Estimates, from a fitted model

# ML-estimated hardness [GPa]; ML-estimated volume per atom [Å³ per atom]; ML-estimated bulk modulus [GPa]; ML-estimated highest phonon frequency [cm⁻¹]
Na3Ge: 1.25, 27.4, 20.2, 213
Ir0.83Sn0.17O2: 16.6, 10.86, 284, 766
Ni2NB4: 16.0, 7.78, 236, 1181
CrGe3: 4.42, 15.60, 106, 273
Gd3Cr3N12O13: 3.48, 13.56, 61, 1642
Tm2NGe2: 5.5, 18.17, 113, 458
Li3AlAs3F21: 2.02, 11.58, 18.6, 743
Ce0.2Nd0.8Ni0.72Bi2.14: 2.40, 25.9, 74, 192
K6CoBSe7: 1.24, 29.8, 19.3, 615
SrSi0.7As0.3Pd: 4.34, 23.0, 72, 365
CeSn2Mn2: 2.81, 22.2, 65, 224
Ca0.931Mg2.061Al0.0064As0.0016: 2.03, 28.5, 31.7, 269
Sm5Co19Ni6: 4.39, 14.11, 126, 295
Ti0.26Pt1.74: 2.54, 14.91, 265, 216
Re2Si: 13.3, 13.64, 294, 397
Eu3Y5O12: 9.4, 14.92, 142, 627
Al12Zr [Im-3]: 3.44, 17.34, 82, 345
Sn2Bi2Te2S3: 0.75, 28.1, 41.3, 250
Cd3S2Cl2: 0.75, 23.8, 42.3, 323
BiAg3S1.2O1.8: 1.45, 17.88, 42.9, 520
Fe5SiAl2 [I4/mcm]: 8.8, 11.94, 161, 401
HfCuTiVYb: 3.74, 19.42, 82, 275
Zn2ZrO4: 8.6, 11.71, 160, 705
HfTl6Te5: 1.04, 32.1, 24.0, 155
Pd2.77Ga0.23Pb: 3.21, 16.68, 132, 206
V2CS: 7.7, 11.52, 198, 651
AlVAu2: 2.99, 15.65, 154, 248
CrFeCoO [Fm-3m, #225]: 5.6, 10.77, 181, 440
Sr4MoP4O: 4.49, 24.2, 54, 594
Ta0.05Nb0.95C0.93: 17.8, 11.11, 298, 588
Pr2Al6Ge3: 4.25, 20.6, 79, 351
Nb3.64Al0.36: 4.18, 17.91, 177, 281